At the ML-r2SCAN+rVV10 with HSE06 band edges level, P4/nmm AgLaOS(001) on Pnma GdScO3(110) (remark: 4f levels left out) shows a valence offset (film less substrate) of 1.68 eV.

According to ML-r2SCAN+rVV10 with HSE06 band edges, Fm-3m Rb2S(111) on Pnnm OsP2(001) has a valence offset (film less substrate) of -1.07 eV.

According to ML-r2SCAN+rVV10 with HSE06 band edges, the ScAlN2(100) [Pmc21] [wurtzite (11-20)]/AlP(100) [F-43m] heterojunction, fit 2 has a valence offset (film less substrate) of -0.76 eV.

According to ML-r2SCAN+rVV10 with HSE06 band edges, the SnSb2Te4(0001) [R-3m]/SiO2(10-10) [P3221] heterojunction has a valence offset (film less substrate) of 4.16 eV.